# Surrogate-model predictions

ML-DFT (r2SCAN) run on tetragonal Ti3Ni2Ga (P4/mmm, No. 123) finished: ε_2 at 633 nm = 16.8
ML-DFT (r2SCAN) run on orthorhombic Ca3Ga2Al9 (Immm, No. 71) finished: ε_2 at 633 nm = 30.9
ML-DFT (r2SCAN) run on orthorhombic Y2Mg4AuB4 (Fmmm, No. 69) finished: ε_2 at 633 nm = 13.8
ML-DFT (r2SCAN) run on orthorhombic Pt3Zn5 (Cmmm, No. 65) finished: ε_2 at 633 nm = 13.0
ML-DFT (r2SCAN) run on tetragonal Sc3RhPt2 (P4/mmm, No. 123) finished: ε_2 at 633 nm = 7.2
ML-DFT (r2SCAN) run on hexagonal SrNb2 (P63mc, No. 186) finished: ε_2 at 633 nm = 18.5
ML-DFT (r2SCAN) run on Fe3CoSi4 (P21) finished: ε_2 at 633 nm = 17.0
ML-DFT (r2SCAN) run on rhombohedral LaNiPt2 (R-3m, No. 166) finished: ε_2 at 633 nm = 24.7
ML-DFT (r2SCAN) run on hexagonal CaAu6Al4 (P-6m2, No. 187) finished: ε_2 at 633 nm = 15.8
ML-DFT (r2SCAN) run on LaCr4Ni5Au5 (R3m) finished: ε_2 at 633 nm = 22.1
ML-DFT (r2SCAN) run on V2Pd6Au (C2/m) finished: ε_2 at 633 nm = 32.1
ML-DFT (r2SCAN) run on LaAu2PtGe (P4/nmm) finished: ε_2 at 633 nm = 13.5